Compound & Space group & Theory & Absorptive part of the interband relative permittivity at 5 eV \\
\hline
Cu$_8$Ag$_2$GeIr$_7$ & P4mm, No. 99 & ML-r²SCAN & 6.19 \\
Ca$_3$Pd$_4$Si$_2$ & C2/m, No. 12 & ML-r²SCAN & 4.93 \\
W7S5 & C2/m & ML-r²SCAN & 11.3 \\
YAu$_{10}$Sb & Pmmm, No. 47 & ML-r²SCAN & 5.85 \\
AgNbIn & P4/nmm, No. 129 & ML-r²SCAN & 7.19 \\
Y$_{12}$TiNi$_4$Pd$_2$Pt$_{11}$ & Immm, No. 71 & ML-r²SCAN & 7.92 \\
LaY$_2$Cu$_2$ & P4/mbm, No. 127 & ML-r²SCAN & 5.27 \\
La$_8$Zn$_2$Sn & C2/m, No. 12 & ML-r²SCAN & 4.75 \\
Ca$_8$Y$_6$In$_7$Rh$_3$ & P$\bar{6}$2m, No. 189 & ML-r²SCAN & 5.25 \\
Al3RuCu & I4/m & ML-r²SCAN & 12.2 \\
Zr$_4$Al$_4$IrC$_3$ & P$\bar{3}$1m, No. 162 & ML-r²SCAN & 10.7 \\
Hf$_4$VO & Pnc2, No. 30 & ML-r²SCAN & 7.61 \\